MoRbOBr4 [C2/m] by ML-r²SCAN+U+rVV10 shifted to the HSE06 gap => onset of direct absorption at 1 per μm 1.80 eV
NaCr5S8 [P2221] by ML-r²SCAN+rVV10 shifted to the HSE06 gap => onset of direct absorption at 1 per μm 2.03 eV
WLu3O4Br4 [Amm2] by ML-r²SCAN+rVV10 shifted to the HSE06 gap => onset of direct absorption at 1 per μm 3.30 eV
SnSrS2 [C2/m] by ML-r²SCAN+rVV10 shifted to the HSE06 gap => onset of direct absorption at 1 per μm 1.35 eV
CrBeNaS3 [Cmmm] by ML-r²SCAN shifted to the HSE06 gap => onset of direct absorption at 1 per μm 2.45 eV
RhFe3YAs12 [P2/c] by ML-r²SCAN shifted to the HSE06 gap => onset of direct absorption at 1 per μm 1.04 eV
Ca2GeB2O7 [P-421m] by ML-r²SCAN shifted to the HSE06 gap => onset of direct absorption at 1 per μm 6.80 eV
MoCaO4 [R-3m] by ML-r²SCAN shifted to the HSE06 gap => onset of direct absorption at 1 per μm 5.46 eV
C3H3CsN2O3Se [P21/c] by ML-r²SCAN+rVV10 shifted to the HSE06 gap => onset of direct absorption at 1 per μm 5.18 eV
MoMgO4 [P1] by ML-r²SCAN shifted to the HSE06 gap => onset of direct absorption at 1 per μm 4.96 eV
Sn2KCsSb2 [P3m1] by ML-r²SCAN+rVV10 shifted to the HSE06 gap => onset of direct absorption at 1 per μm 0.89 eV
V4Co3HgO12 [P1] by ML-r²SCAN+U shifted to the HSE06 gap => onset of direct absorption at 1 per μm 2.19 eV